Output of a DFT surrogate for real and hypothetical materials

With ML-DFT-r2SCAN, we obtain for amorphous B33As24La43 (remark: a learned potential made the glass) a dielectric constant κ (static) of 21.6.
With ML-DFT-r2SCAN, we obtain for amorphous Ga75Co25 oxynitride with 14% N (remark: a learned potential made the glass) a dielectric constant κ (static) of 12.2.
With ML-DFT-r2SCAN, we obtain for glassy Si–Ge–O–N (28.6 at.% Si, 12.2 at.% Ge, 14.2 at.% O and 45 at.% N) (remark: a learned potential made the glass) a dielectric constant κ (static) of 8.5.
Calculations on amorphous Zr76C21Ga3 oxide with ML-DFT-r2SCAN (remark: a learned potential made the glass) yield a dielectric constant κ (static) of 19.7.
Calculations on glassy BNOH (atomic ratio B:N:O:H = 50:16:26:8, 2.468 g/cc) with ML-DFT-r2SCAN (remark: a learned potential made the glass) yield a dielectric constant κ (static) of 7.34.
Calculations on glassy Te–Ta–O–N (36.2 at.% Te, 1.1 at.% Ta, 37.6 at.% O and 25.1 at.% N) with ML-DFT-r2SCAN (remark: a learned potential made the glass) yield a dielectric constant κ (static) of 23.2.
Calculations on glassy Zn–In–Si–Sn–O (20 at.% Zn, 9.6 at.% In, 7.1 at.% Si, 5 at.% Sn and 58.4 at.% O) with ML-DFT-r2SCAN (remark: a learned potential made the glass) yield a dielectric constant κ (static) of 12.4.
With ML-DFT-r2SCAN, we obtain for amorphous Ta60W18Al14Ti8 oxide (remark: a learned potential made the glass) a dielectric constant κ (static) of 14.9.